Predictions of a model fitted to DFT

According to ML-r²SCAN+rVV10 and r²SCAN, Na3Sr3AlP4 (space group P63mc) has a largest shear d of 8.1 pC/N.